Surrogate-model predictions

At the ML-HSE06 level, W on Zr's site next to Y on Zr's site in monoclinic ZrO2 (remark: shallow levels aren't counted) shows a -1/-2 ionization level above the VBM of 5.01 eV.